Surrogate-model predictions

crystal, functional, remark, ideal work of separation [J/m^2]
SrMg2N2(0001) on Sc2Si2O7(110), surrogate r2SCAN+rVV10, -, 0.99
Mn2Au(001) on SnS(100), surrogate r2SCAN+rVV10, this method failed a lab check: work of separation, 1.63
MgAu(100) on TiAlN2(110) [rock salt (100)], surrogate r2SCAN+rVV10, -, 1.34
KCuO2(010) on BeO(10-10), surrogate r2SCAN+rVV10, -, 0.41
Mo5Si3(100) on Nb2C(100), surrogate r2SCAN+rVV10, -, 4.14
Sn(100) on BaO2(001), surrogate r2SCAN+rVV10, this method failed a lab check: work of separation, 0.47
β-Co(100) on LaNi2(111), surrogate r2SCAN+rVV10, -, 2.91
Fm-3m Al(111) on P63/mmc Os(10-11), surrogate r2SCAN+rVV10, -, 5.24
Fm-3m LaS(100) on Cmc21 Si2N2O(010), surrogate r2SCAN+rVV10, this method failed a lab check: work of separation, 1.9
CoAl(110)/SiO2(0001) (quartz structure), surrogate r2SCAN+rVV10, this method failed a lab check: a work of adhesion's change between two substrates, 0.24
Ni(001)/HfSi2(111) (C49 type), surrogate r2SCAN+rVV10, "this method has passed no lab check, and failed one on pairs that react", 4.72
La(111)/LaScO3(010) (orthorhombic perovskite type), surrogate r2SCAN+rVV10, this method failed a lab check: a work of adhesion's change between two substrates, 2.07
V3Ge(110) on TaSi2(10-10), surrogate r2SCAN+rVV10, -, 5.73
C2/c LaNbO4(22-1) on I4/mmm Sr4As2O(110), surrogate r2SCAN+rVV10, -, 0.75
TiRe(100) on Cr3C(010), surrogate r2SCAN+rVV10, -, 6.64
CuS2(110) on Nb3B4(001), surrogate r2SCAN+rVV10, -, 3.76
TaN(10-10) (P-62m) on HfSiS(001), surrogate r2SCAN+rVV10, -, 1.84
Ag3PSe4(010) on Sr4As2O(110), surrogate r2SCAN+rVV10, -, 0.71
Pd3S(001) on LaRh(001), surrogate r2SCAN+rVV10, -, 3.08
Au(110) on RbSmS2(0001), surrogate r2SCAN+rVV10, this method failed a lab check: work of separation, 0.42
Pm-3m Fe4N(111) on P-3m1 TiSe2(0001), surrogate r2SCAN+rVV10, -, 1.8
Ca(111) on YSe(100), surrogate r2SCAN+rVV10, -, 0.83
Cr3Si(100) on Li(110), surrogate r2SCAN+rVV10, -, 2.21
PdTe2(0001) on NiSb(10-11), surrogate r2SCAN+rVV10, -, 1.49
PtO2(010) on NaCl(110), surrogate r2SCAN+rVV10, -, 0.72
Pd(110) on CaTi2O4(021), surrogate r2SCAN+rVV10, -, 3.75
Fm-3m NdSb(100) on P63/mmc AlTi4N3(0001), surrogate r2SCAN+rVV10, -, 2.37
Pm-3m ScPd3(110) on C2/m TiO(201), surrogate r2SCAN+rVV10, -, 3.06
ThNi2(10-11) on Ag(100), surrogate r2SCAN+rVV10, -, 2.19
ZrNi3(10-11) on VRh3(100), surrogate r2SCAN+rVV10, -, 5.41
R-3m PtCoO2(0001) on P63/m Sr3GaN3(0001), surrogate r2SCAN+rVV10, this method failed a lab check: work of separation, 3.1
cubic TaN(100) on CoGa3(001), surrogate r2SCAN+rVV10, -, 2.53